ML-r2SCAN+rVV10 predicts that the zinc fluoride (100) (rutile structure)–calcium(111) interface (remark: this method failed a lab check) has a work of adhesion (at most twice the metal's surface energy) of 1.11 J/m².
ML-r2SCAN+rVV10 predicts that the osmium dioxide (110) (rutile structure)–tin(100) interface (remark: this method failed a lab check) has a work of adhesion (at most twice the metal's surface energy) of 1.20 J/m².
ML-r2SCAN+rVV10 gives the cuprous oxide (111) (cuprite structure)–silver(111) interface (remark: this method failed a lab check) a work of adhesion (at most twice the metal's surface energy) of 1.55 J/m².
ML-r2SCAN+rVV10 predicts that Cu(111) on MoSi-ended Mo5Si3(110) (W5Si3 structure) (remark: this method failed a lab check) has a work of adhesion (at most twice the metal's surface energy) of 3.57 J/m².
ML-r2SCAN+rVV10 gives Au(001) on CoSi(110) (FeSi structure) (remark: this method failed a lab check) a work of adhesion (at most twice the metal's surface energy) of 2.57 J/m².
ML-r2SCAN+rVV10 gives Pd(001) on W5Si3(101) (W5Si3 structure) (remark: this method failed a lab check) a work of adhesion (at most twice the metal's surface energy) of 4.28 J/m².
ML-r2SCAN+rVV10 gives the Hf-ended hafnium diboride (0001) (aluminium diboride structure)–cobalt(0001) interface (remark: this method failed a lab check) a work of adhesion (at most twice the metal's surface energy) of 4.95 J/m².
ML-r2SCAN+rVV10 gives the titanium carbide (110) (rock salt structure)–CuAu(101) interface (remark: this method failed a lab check) a work of adhesion (at most twice the metal's surface energy) of 2.82 J/m².
ML-r2SCAN+rVV10 predicts that the strontium fluoride (110) (fluorite structure)–silver(001) interface (remark: this method failed a lab check) has a work of adhesion (at most twice the metal's surface energy) of 0.442 J/m².
ML-r2SCAN+rVV10 gives the palladium monosilicide (111) (MnP structure)–ruthenium aluminide (110) interface (remark: this method failed a lab check) a work of adhesion (at most twice the metal's surface energy) of 3.39 J/m².
ML-r2SCAN+rVV10 gives Sn(100) on GeO2(101) (rutile structure) (remark: this method failed a lab check) a work of adhesion (at most twice the metal's surface energy) of 0.92 J/m².
ML-r2SCAN+rVV10 gives the nickel germanide (210) (MnP structure)–nickel(111) interface (remark: this method failed a lab check) a work of adhesion (at most twice the metal's surface energy) of 3.03 J/m².
ML-r2SCAN+rVV10 gives the lanthanum oxyorthosilicate (100) (X1 oxyorthosilicate structure)–titanium nitride (001) interface (remark: this method failed a lab check) a work of adhesion (at most twice the metal's surface energy) of 1.08 J/m².
ML-r2SCAN+rVV10 gives Tl(0001) on KCl(001) (rock salt structure) (remark: this method failed a lab check) a work of adhesion (at most twice the metal's surface energy) of 0.251 J/m².
ML-r2SCAN+rVV10 predicts that the boron oxide (01−11) (trigonal boria structure)–potassium(110) interface (remark: this method failed a lab check) has a work of adhesion (at most twice the metal's surface energy) of 0.189 J/m².
ML-r2SCAN+rVV10 predicts that the zirconium silicate (100) (zircon structure)–titanium aluminide (101) interface (remark: this method failed a lab check) has a work of adhesion (at most twice the metal's surface energy) of 1.23 J/m².
ML-r2SCAN+rVV10 predicts that the titanium dioxide (101) (anatase structure)–beryllium(0001) interface (remark: this method failed a lab check) has a work of adhesion (at most twice the metal's surface energy) of 0.81 J/m².
ML-r2SCAN+rVV10 predicts that the nickel germanide (111) (MnP structure)–aluminum(111) interface (remark: this method failed a lab check) has a work of adhesion (at most twice the metal's surface energy) of 2.00 J/m².
ML-r2SCAN+rVV10 gives the C-ended ditungsten carbide (110) (ζ-Fe2N structure)–silver(001) interface (remark: this method failed a lab check) a work of adhesion (at most twice the metal's surface energy) of 1.97 J/m².
ML-r2SCAN+rVV10 predicts that the Mo-ended trimolybdenum silicide (110) (A15 structure)–CuZn(110) interface (remark: this method failed a lab check) has a work of adhesion (at most twice the metal's surface energy) of 3.26 J/m².
ML-r2SCAN+rVV10 predicts that Sb(0001) on V-ended V3Si(111) (A15 structure) (remark: this method failed a lab check) has a work of adhesion (at most twice the metal's surface energy) of 0.62 J/m².
ML-r2SCAN+rVV10 gives the Ti-ended pentatitanium trisilicide (0001) (Mn5Si3 structure)–indium(101) interface (remark: this method failed a lab check) a work of adhesion (at most twice the metal's surface energy) of 1.04 J/m².
ML-r2SCAN+rVV10 gives the tungsten disilicide (001) (molybdenum disilicide structure)–aluminum(001) interface (remark: this method failed a lab check) a work of adhesion (at most twice the metal's surface energy) of 2.39 J/m².
ML-r2SCAN+rVV10 gives Pb(111) on AlF3(11−20) (rhombohedral trifluoride structure) (remark: this method failed a lab check) a work of adhesion (at most twice the metal's surface energy) of 0.205 J/m².